Estimates, from a fitted model

Actually the ML-estimated elastic stiffness c_11 of BVTe4 (I41/amd) is 53 GPa.